These calculated values have been blurred a little, so none is exact.

Within approximate r2SCAN with HSE06 band edges, the hole Schottky barrier for a Pd$_{5}$B$_{2}$ contact on InAlP$_{2}$ (001) (remark: this method failed its lab check) comes to about 0.97 eV.
Based on approximate r2SCAN with hybrid band edges, the valence-band offset ΔE$_{v}$ (hole barrier) for a-Ge$_{0.9}$Hf$_{0.1}$O$_{1.22}$N$_{0.52}$ on a 4H-SiC substrate (remark: a learned potential made the glass) is estimated at about 1.35 eV.
The approximate r2SCAN with HSE06 band edges hole Schottky barrier for an ErAs contact on AlP (001) (remark: this method failed a lab check: a barrier's change between two contacts on one III–V crystal; this method failed a lab check: a barrier's change between two nitrides or other such compounds on Si or Ge; 4f levels left out) is about 1.83 eV.
Entry for a Tb contact on β-Ga$_{2}$O$_{3}$ (001) (remark: this method failed its lab check; 4f levels left out): approximate r2SCAN with HSE06 band edges hole Schottky barrier = 4.26 eV.
Note on HfN (100) on top of CaF$_{2}$ (111) (remark: this method failed a lab check: a barrier's change between two metals on one substrate): hole Schottky barrier with approximate r2SCAN+rVV10 with HSE06 band edges is about 8.46 eV.
For a PtGa$_{2}$ contact on Si (001) (remark: this method failed its lab check), the hole Schottky barrier expected from approximate r2SCAN with HSE06 band edges is 0.0 eV.
The hole Schottky barrier that approximate r2SCAN+rVV10 with HSE06 band edges assigns to Ni$_{2}$Si (101) on top of SrCuAs (11$\bar{2}$0) (remark: this method failed a lab check: a barrier's change between two metals on one substrate) is 0.85 eV.
In the case of VN (100) on top of cubic GaN (100) (remark: this method failed a lab check: a barrier's change between two metals on one substrate), the hole Schottky barrier from approximate r2SCAN+rVV10 with HSE06 band edges is about 1.78 eV.
Method: approximate r2SCAN+rVV10 with HSE06 band edges; property: hole Schottky barrier; structure: GdSb (100) on top of Sr$_{2}$Nb$_{2}$O$_{7}$ (010) (remark: this method failed a lab check: a barrier's change between two metals on one substrate; 4f levels left out); value: about 3.82 eV.
The approximate r2SCAN with HSE06 band edges value of the hole Schottky barrier for MoN on CdTe(001) (remark: this method failed a lab check: a barrier's change between two contacts on one III–V crystal; this method failed a lab check: a barrier's change between two nitrides or other such compounds on Si or Ge) is 1.2 eV.
Within approximate r2SCAN with HSE06 band edges, the hole Schottky barrier for C49-TiSi2 on Si(001), with segregated Mg (remark: this method failed its lab check) comes to 1.29 eV.
For Pm-3n V3Ge(100) on P-421m AgYTe2(100) (remark: this method failed a lab check: a barrier's change between two metals on one substrate), the approximate r2SCAN+rVV10 with HSE06 band edges hole Schottky barrier is about 0.95 eV.
For amorphous Be0.8Ti0.2O1.2 on 4H-SiC (remark: a learned potential made the glass), the valence-band offset ΔE$_{v}$ (hole barrier) expected from approximate r2SCAN with hybrid band edges is about 2.60 eV.
If approximate r2SCAN with HSE06 band edges is used for a TiZn$_{2}$ contact on AlGaN$_{2}$ (0001) (remark: this method failed its lab check), the resulting hole Schottky barrier is 3.1 eV.
The valence-band offset ΔE$_{v}$ (hole barrier) obtained with approximate r2SCAN with hybrid band edges for a-Er$_{0.6}$Ga$_{0.4}$O$_{1.5}$ on a GaN substrate (remark: a learned potential made the glass; 4f levels left out) is about 0.79 eV.
We report the approximate r2SCAN with HSE06 band edges hole Schottky barrier for a ScSi contact on GaAs (110) (remark: this method failed a lab check: a barrier's change between two contacts on one III–V crystal; this method failed a lab check: a barrier's change between two nitrides or other such compounds on Si or Ge) as 0.5 eV.
Note on CoSn2 on AlAs(110) (remark: this method failed its lab check): hole Schottky barrier with approximate r2SCAN with HSE06 band edges is 1.5 eV.
Result for a TaPd$_{2}$ contact on β-Ga$_{2}$O$_{3}$ (001) (remark: this method failed its lab check), approximate r2SCAN with HSE06 band edges level, hole Schottky barrier: 3.52 eV.
